crystal  space group  method  result
W2Te3O  No. 64  ML-r2SCAN+rVV10  compression modulus 45 GPa
Pr3MoO7  P212121  ML-HSE06  high-frequency dielectric constant 4.5